Estimated by a model fitted to DFT

monoclinic ZrO2 (P21/c), In_Zr substitution next to a Ni atom at an interstitial site by ML-estimated HSE06 => pair binding energy (In_Zr(-1) + Ni_i(+1) → In_Zr–Ni_i(0)) 0.53 eV
zircon-type HfSiO4, first-neighbour pair formed by C at a site normally held by O and a single Ag atom replacing Si by ML-estimated HSE06 => binding energy (positive if they attract) (Fermi level at the valence band's top) 3.48 eV
baddeleyite-type HfO2, nearest-neighbor pair of a vacancy on the O site and substitutional K on the Hf sublattice by ML-estimated HSE06 => binding energy of the neutral pair 7.28 eV
4H-SiC (P63mc), F substituting for Si paired with Ga substituting for Si by surrogate HSE06 => reaction energy gain for F_Si(+1) + Ga_Si(-1) → F_Si–Ga_Si(0) 0.81 eV
silicon, nearest-neighbor pair of a Na_i interstitial and a Cl interstitial by surrogate HSE06 => binding energy at E_F = the valence band's top -0.06 eV
CaF2 (Fm-3m), complex of substitutional Br on the F sublattice and a C interstitial by estimated HSE06 => fixed-charge binding energy (q = +4) 1.31 eV
β-Si3N4, complex of an arsenic atom occupying a nitrogen site and titanium substituting for silicon by ML-predicted HSE06 => pair binding energy for a Fermi level at the valence band's top 1.32 eV
α-Al2O3, substitutional Ti on the Al sublattice paired with an extra, interstitial Fe atom by ML-predicted HSE06 => binding energy (positive if they attract) (Fermi level at the conduction band's bottom) 0.81 eV
zinc-blende GaAs, Fe_Ga-Si_As pair by ML-predicted HSE06 => fixed-charge binding energy for Fe_Ga(-1) + Si_As(-1) → Fe_Ga–Si_As(-2) -0.49 eV
beta-Ga2O3 (C2/m), La occupying one Ga site next to Sn at a site normally held by Ga by ML-estimated HSE06 => binding energy (positive if they attract) (between neutral defects) -0.02 eV
ZrSiO4 (I41/amd), Mg on Zr's site next to N on O's site by ML-predicted HSE06 => complex binding energy for total charge -2 0.12 eV
wurtzite AlN (P63mc), substitutional O on the N site and Si occupying one N site side by side by ML-estimated HSE06 => binding energy (positive if they attract) (between neutral defects) 3.49 eV
A-La2O3, scandium atom occupying a lanthanum site paired with a V_O vacancy by ML-predicted HSE06 => energy released by the reaction Sc_La(0) + v_O(0) → Sc_La–v_O(0) 0.12 eV
CuAu-I ordered InGaAs2 (P-4m2), empty In lattice site with the Ga monovacancy as its nearest neighbour, an ordered alloy by surrogate HSE06 => binding energy (positive if they attract) (Fermi level at the valence band's top) 1.31 eV
bulk 2H-MoS2, H interstitial paired with Zn on the Mo sublattice at nearest-neighbour distance by estimated HSE06 => complex binding energy with E_F at the valence band's top 0.8 eV
hexagonal BN, one Br atom in place of a host N atom and C occupying one N site side by side by ML-HSE06 => binding energy with pair and constituents neutral 2.25 eV